# Values estimated by a neural network for known or invented materials (not calculations)

At the ML-r2SCAN level, MgTa5O8 [P4/m] shows a plasma energy of 2.09 eV.